{"formula": "ScAsS(111) surface", "sg": "#63", "xc": "ML-r2SCAN", "specific surface energy [J/m²]": 0.54}
{"formula": "Ba3RuP3", "sg": "#62", "xc": "ML-HSE06", "estimated electronic band gap [eV]": 0.00}
{"formula": "K3SrVCdO6", "sg": "P3m1", "case": "at 300 K", "xc": "ML-r2SCAN", "lattice contribution to thermal conductivity in the isotopically pure limit [W/mK]": 1.30}
{"formula": "CdTe (cadmium telluride)", "sg": "#186", "case": "Ca_{i} defect", "xc": "an ML model of the study of a defect (r2SCAN, against HSE06's band edges)", "remark": "further charges may be stable", "defect formation energy for a midgap Fermi level, minimized over the allowed atomic chemical potentials [eV]": 1.00}